Approximate values from a learned model for real and hypothetical materials (not simulated directly).

Calculations on Al₂NP in P4̄m2 with ML-r2SCAN+rVV10 yield a speed of sound (longitudinal) of 9.2 km/s. Calculations on Cl₂CrO₂Sc in Pmm2 with ML-r2SCAN+U yield a speed of sound (longitudinal) of 5.2 km/s. Calculations on AlFeRuTi in F4̄3m with ML-r²SCAN yield a speed of sound (longitudinal) of 6.7 km/s. With ML-r²SCAN, we obtain for GaGe₆Sm₂ in C2/m a speed of sound (longitudinal) of 4.5 km/s. With ML-r²SCAN, we obtain for SiTiV₂ in Ama2 a speed of sound (longitudinal) of 7.0 km/s. Calculations on Ga₂HgS₂Se₂ in P1̄ with ML-r2SCAN+rVV10 yield a speed of sound (longitudinal) of 3.3 km/s. With ML-r2SCAN+U, we obtain for GeO₄V₂ in Fd3̄m a speed of sound (longitudinal) of 7.5 km/s. Calculations on CHf₂Pd in P6₃/mmc with ML-r²SCAN yield a speed of sound (longitudinal) of 4.5 km/s.